Approximate values from a learned model for materials that may not exist (not calculations)

When Zr6H11NO in I-42m, No. 121 is calculated with ML-r2SCAN+rVV10, the Poisson's ratio is 0.327.
We ran ML-r2SCAN on ZrZn3Lu2 in Cmcm, No. 63 and found that its Poisson's ratio is 0.261.
When Ir4Co7Sb6 in Im-3m, No. 229 is calculated with ML-r2SCAN, the Poisson's ratio is 0.308.
When Pr4Rh2IrGa in P4/mmm, No. 123 is calculated with ML-r2SCAN, the Poisson's ratio is 0.399.
We ran ML-r2SCAN+rVV10 on BaLaFe2Sb2 in P-3m1, No. 164 and found that its Poisson's ratio is 0.264.
We ran ML-r2SCAN on AlLaPtGe2 in C2/m, No. 12 and found that its Poisson's ratio is 0.303.
We ran ML-r2SCAN on Sr2MgAg in P4/mmm and found that its Poisson's ratio is 0.282.
When Sr3PtO6 in R-3, No. 148 is calculated with ML-r2SCAN, the Poisson's ratio is 0.362.
We ran ML-r2SCAN on Sr4Cu2TeN in P2_1/m, No. 11 and found that its Poisson's ratio is 0.270.
When NPd3 in P6_3/mmc, No. 194 is calculated with ML-r2SCAN, the Poisson's ratio is 0.395.
When Sc6Cu2Sn in Immm, No. 71 is calculated with ML-r2SCAN, the Poisson's ratio is 0.280.
When CoV3O8 in Cm, No. 8 is calculated with ML-r2SCAN+U, the Poisson's ratio is 0.324.